Note: every value here is a machine-learned estimate of the named method's result; none was calculated or measured. Some random noise has been added.

For the segregation energy (energy change on moving the dopant from inside the semiconductor to its most stable interface site) of a single In atom replacing Si at the interface of Os on SiGe(001) (remark: an idealized interface), ML-predicted r2SCAN yields about -1.0 eV.
Our ML-predicted r2SCAN estimate of the dopant segregation energy for the Li interstitial at the plane of contact between Be and SiGe(001) (remark: an idealized interface) is -0.80 eV.
Using ML-predicted HSE06, we find that the pairwise binding energy for SiGe containing a vacancy on the Ge sublattice and one Hf atom in place of a host Ge atom as nearest neighbours (remark: all defects neutral) is about 2.5 eV.
The minimum segregation energy (interface minus semiconductor interior, at the most favourable site) that ML-predicted r2SCAN assigns to amorphous La0.8Si0.2O1.6 on Si(001) with one Co atom in an interstitial position at the interface (remark: an idealized interface; a learned potential made the glass) is about -0.62 eV.
As for B occupying one Si site at the interface that Si(110) forms with TiN (rock salt) (remark: an idealized interface), the segregation energy (best interface site versus semiconductor bulk, negative values favour pile-up) with ML-predicted r2SCAN comes out at about -1.07 eV.
In the ML-predicted HSE06 description of ZnO with a single Al interstitial sitting right next to Bi on the Zn sublattice, the association energy (energy released on pairing, with all species neutral) is about 0.45 eV.
In the ML-predicted HSE06 description of Cl occupying one C site and one Ga atom in place of a host Si atom on neighbouring sites in SiC (P63mc), the complex binding energy (sum of the two neutral formation energies minus that of the neutral pair) is 4.2 eV.
Turning to substitutional Mg at the buried interface of ScRh-covered Si(001) (remark: an idealized interface), the ML-predicted r2SCAN bulk-to-interface segregation energy amounts to -2.80 eV.
